Approximate values from a learned model for known or invented materials (not first-principles results)

crystal, space group, method, result
GeAg4, "I4/m, no. 87", ML-r²SCAN, elastic constant (C44) 38.1 GPa
NaIrZrTe3, "Pnma, no. 62", ML-r2SCAN+rVV10 shifted to the HSE06 gap, onset of direct absorption at 10 per μm 1.27 eV